| Formula | Theory | Energy per unit area to separate the interface into unrelaxed slabs [J/m²] |
|---|---|---|
| Pt(111)/ML PdSe2 contact | ML-r2SCAN+rVV10 | 1.78 |
| 1T-TaS2/ML h-BN contact | ML-r2SCAN+rVV10 | 0.28 |
| TaN(100)/ML WSSe (S side down) contact | ML-r2SCAN+rVV10 | 1.47 |
| HfSiS/ML MoS2 contact | ML-r2SCAN+rVV10 | 0.30 |
| Pd(110)/ML GeS contact | ML-r2SCAN+rVV10 | 3.46 |
| Ga(010)/ML ZrS2 contact | ML-r2SCAN+rVV10 | 0.86 |
| NiSi2(110)/ML MoSi2N4 contact | ML-r2SCAN+rVV10 | 0.34 |
| In(101)/ML MoS2 contact | ML-r2SCAN+rVV10 | 0.46 |